| formula | space group | theory | stiffness matrix element C66 [GPa] |
|---|---|---|---|
| Co6La2Pd5Zn3 | P4/m | ML-r2SCAN | 38.6 |
| Ba3S2Se | Immm | ML-r2SCAN+rVV10 | 19.8 |
| Ca2CoNPd | P4/mmm | ML-r2SCAN | 30.4 |
| Ba3Ga2Sn2 | Immm | ML-r2SCAN | 27.1 |
| LaInIrAs2 | P-1 | ML-r2SCAN | 36.8 |
| In2Sr3W4 | C2/m | ML-r2SCAN | 30.1 |
| HfKLiO3 | Cmcm | ML-r2SCAN | 34.8 |
| F2OOs | P21/c | ML-r2SCAN+rVV10 | 29.2 |
| Bi4Cu13Ir24Nb6Zr12 | C2 | ML-r2SCAN | 80.4 |
| YMg4Nb5 | P4/mmm | ML-r2SCAN | 42.4 |
| NbO4Si | C2/m | ML-r2SCAN+U | 69.1 |
| Sc2RuCu | P4/mmm | ML-r2SCAN | 48.0 |
| Ge2MgY2 | P4/mbm | ML-r2SCAN | 69.9 |
| BrCu3S4 | Pmn21 | ML-r2SCAN | 18.6 |
| HfTi2AlC | P4/mmm | ML-r2SCAN | 83.0 |
| Hf2N2S | Immm | ML-r2SCAN | 114.4 |
| CPSc3 | Cmcm | ML-r2SCAN | 89.8 |
| MgCoSnO4 | Imma | ML-r2SCAN+U | 42.4 |
| CrCoAs | Pnma | ML-r2SCAN | 76.4 |
| As2MnN2Si4 | P1 | ML-r2SCAN | 61.4 |
| La3Mn8Al2Zn4Ge2P2 | C2/m | ML-r2SCAN | 56.2 |
| AuFe4Ru5 | P4/mmm | ML-r2SCAN | 107.6 |
| LaMg5Sn2 | Immm | ML-r2SCAN | 33.2 |
| TiIn2Co3SiAu2 | P4mm | ML-r2SCAN | 54.1 |
| Zn(VO)2(PO4)2 | P21/c | ML-r2SCAN+U | 59.7 |
| O7P2Sm | P21 | ML-r2SCAN | 27.8 |
| Pt5Sc6 | Immm | ML-r2SCAN | 45.9 |
| Ba2Ag4PSi3 | P-4m2 | ML-r2SCAN | 29.3 |
| CuSr2Y | Cmcm | ML-r2SCAN | 11.9 |
| Y2ZnGe | P21/m | ML-r2SCAN | 56.0 |
| AlCaMgPt2 | I-4m2 | ML-r2SCAN | 40.5 |
| AlBa2Hf3 | Cm | ML-r2SCAN | 21.2 |